Estimates, from a fitted model

Columns: ML-estimated C_33 [GPa]; ML-estimated bulk modulus [GPa]; ML-estimated formation enthalpy [eV/atom]
zinc hydride (ZnH$_2$) is 49.0, 23.2, 0.04
Sc$_{0.26}$In$_{0.74}$C is 170, 96, 0.23
Na$_6$Te$_3$MoC$_7$ is 71, 29.2, -0.11
MgAs2 (P41212) is 83, 42.0, -0.42
YNi$_2$B$_2$N is 294, 197, -0.78
Ta$_{0.5}$Ti$_{0.5}$B$_{1.97}$ is 493, 280, -0.9
calcium chloride iodide (CaICl) is 19.8, 16.5, -2.3
Mo$_5$F$_3$ is 270, 186, -0.9
SrPtMg$_3$ is 82, 48.2, -0.47
K$_5$BiF$_8$ is 54, 28.8, -2.8
CeNi$_2$CO$_2$ (I4/mmm, #139) is 231, 147, -1.6
RuSi$_3$ is 300, 166, -0.28
F$_2$ is 11.0, 4.01, -0.22
CeGa$_2$Ir$_2$ (I4/mmm, #139) is 198, 141, -0.75
Sc$_{0.2}$Tm$_{0.8}$ is 82, 46.7, -0.09
K$_2$Zr$_2$PtSe$_6$ is 52, 28.4, -1.3
HoGa2Ni2C is 215, 143, -0.53